Output of a DFT surrogate for known or invented materials:

Q: What does ML-HSE06 hybrid DFT give for tetragonal Ta2Ni2AlSb [P-4m2]?
A: The estimated band-gap energy is 0.51 eV.

Q: What does ML-r2SCANh give for rhombohedral Nd2SiO5 [R3]?
A: The E_form is -3.55 eV per atom.

Q: What does ML-r2SCAN+rVV10 give for the Pb(110)/1L-HfS2 contact?
A: The work of separation without relaxation is 0.48 J m⁻².

Q: What does ML-HSE06 hybrid DFT give for Tl2GeAsH2F7 [C2]?
A: The estimated band-gap energy is 4.86 eV.

Task: estimate the ML-r2SCAN+rVV10 with HSE06 band edges result for substitutional Ho on the Hg site (HoHg) in tetragonal MgHgCd2Se4 [I-42m] (in the growth limit that most favours this defect) (remark: further charges may be stable).
Answer: formation energy (EF = Eg/2) 0.73 eV

Task: estimate the ML-r2SCAN+rVV10 result for a-In15Pb8Se77 (remark: a learned potential made the glass).
Answer: Young's modulus of elasticity 20.8 GPa

Q: What does ML-r2SCAN meta-GGA give for a film of La3Cd on a-Al2O3 (remark: a learned potential made the glass; this method failed a lab check)?
A: The effective work function is 3.40 eV.

Q: What does ML-r2SCAN+rVV10 give for orthorhombic Ba3BiO3Cl3 [Pnma]?
A: The effective mass of electrons is 4.1 m0.

Task: estimate the ML-r2SCAN+rVV10 result for Pd7Se2(001) on Nb2O5(100) (remark: this method failed a lab check).
Answer: work of separation per unit area 0.97 J m⁻²

Task: estimate the ML-r2SCAN+rVV10 result for a-Ir6Te94 (remark: a learned potential made the glass).
Answer: mass density (ρ) 5.89 g/cm³

Task: estimate the ML-r2SCAN with HSE06 band edges result for a film of YS on ZnO(10-10) (remark: this method failed a lab check).
Answer: Schottky barrier Φn -0.09 eV

Task: estimate the ML-r2SCANh result for Sr3Y2O6 [I4/mmm].
Answer: E_form -3.28 eV per atom